Learned estimates of DFT results for real and hypothetical materials (not first-principles results)

Amm2 BaTiO3(100) on R-3m Ba3As2O8(0001); ML-r2SCAN+rVV10 with HSE06 band edges; valence band offset Ev(BaTiO3) − Ev(Ba3As2O8) 0.77 eV
P-3m1 HfSe2(0001) on Pnma LaInO3(100); ML-r2SCAN+rVV10 with HSE06 band edges; valence band offset Ev(HfSe2) − Ev(LaInO3) 0.95 eV
R-3c RhF3(10-14) on Pm-3m BaSnO3(110), fit 2; ML-r2SCAN+rVV10 with HSE06 band edges; valence band offset Ev(RhF3) − Ev(BaSnO3) 0.58 eV
R-3m Ba2NF(10-14) on P21/c TaON(100); ML-r2SCAN+rVV10 with HSE06 band edges; valence band offset Ev(Ba2NF) − Ev(TaON) 2.23 eV
cubic InSb(110)/rhombohedral Cs2O(10-14) heterostructure; ML-r2SCAN+rVV10 with HSE06 band edges; valence band offset Ev(InSb) − Ev(Cs2O) 0.67 eV
tetragonal WO3(001)/cubic CdSe(100) heterostructure; ML-r2SCAN+rVV10 with HSE06 band edges; valence band offset Ev(WO3) − Ev(CdSe) -1.98 eV
monoclinic Y2SiO5(10-1)/orthorhombic Cu3AsS4(110) heterostructure; ML-r2SCAN+rVV10 with HSE06 band edges; valence band offset Ev(Y2SiO5) − Ev(Cu3AsS4) -2.66 eV
Fm-3m Li2Te(111) on Pbca HfO2(010); ML-r2SCAN+rVV10 with HSE06 band edges; valence band offset Ev(Li2Te) − Ev(HfO2) 3.12 eV
orthorhombic CsO(011)/cubic Si(111) heterostructure; ML-r2SCAN+rVV10 with HSE06 band edges; valence band offset Ev(CsO) − Ev(Si) -0.27 eV
orthorhombic InS(100)/trigonal HfSe2(0001) heterostructure; ML-r2SCAN+rVV10 with HSE06 band edges; valence band offset Ev(InS) − Ev(HfSe2) -1.35 eV
cubic PbS(110)/trigonal CdAs2O6(10-12) heterostructure, lattice match 2; ML-r2SCAN+rVV10 with HSE06 band edges; valence band offset Ev(PbS) − Ev(CdAs2O6) 3.48 eV
Fd-3m Ge(111) on P-31m PbSb2O6(11-20); ML-r2SCAN+rVV10 with HSE06 band edges; valence band offset Ev(Ge) − Ev(PbSb2O6) 2.31 eV